Output of a DFT surrogate.

Calculations on the (110) surface plane of barium strontium oxide BaSr3O4 (No. 65) with ML-r2SCAN yield an ionization potential of 3.3 eV.

Calculations on the (010) surface plane of InZnNpBa3S8 (No. 15) with ML-PBEsol yield an ionization potential of 4.7 eV.

With ML-r2SCAN, we obtain for the (010) surface of ThFe4O8 (C2/m) an ionization potential of 5.5 eV.

With ML-r2SCAN, we obtain for the (110) surface plane of AlLiAs2O7 (No. 5) an ionization potential of 8.2 eV.

With ML-r2SCAN, we obtain for the (010) surface plane of Nb8TiZrSr6O30 (No. 7) an ionization potential of 6.4 eV.

Calculations on the (100) surface plane of zirconium molybdenum oxide ZrMo2O8 (No. 15) with ML-r2SCAN yield an ionization potential of 8.7 eV.

Calculations on the (102) surface plane of BeSiAsP (No. 24) with ML-r2SCAN yield an ionization potential of 5.5 eV.

With ML-r²SCAN+rVV10, we obtain for the (110) surface plane of rubidium selenide Rb2Se5 (No. 87) an ionization potential of 3.8 eV.

With ML-r²SCAN+U+rVV10, we obtain for the (001) surface plane of SiGe3Mo4O12 (No. 51) an ionization potential of 5.6 eV.

Calculations on the (010) surface of Ga2AlSbS3 (Cm) with ML-r²SCAN+rVV10 yield an ionization potential of 5.5 eV.

With ML-r2SCAN, we obtain for the (100) surface plane of GeAs (No. 12) an ionization potential of 5.3 eV.

Calculations on the (10-2) surface of V7In2P7O38 (P21) with ML-r²SCAN+rVV10 yield an ionization potential of 8.0 eV.

With ML-r2SCAN, we obtain for the (100) surface plane of magnesium tin oxide Mg6SnO8 (No. 212) an ionization potential of 5.6 eV.

With ML-r²SCAN+U, we obtain for the (100) surface plane of BiNiO5As (No. 2) an ionization potential of 5.9 eV.

With ML-r2SCAN, we obtain for the (10-2) surface plane of CsSrGeO4H (No. 15) an ionization potential of 4.9 eV.

Calculations on the (111) surface plane of manganese hafnium oxide Mn2HfO4 (No. 55) with ML-r²SCAN+U yield an ionization potential of 4.6 eV.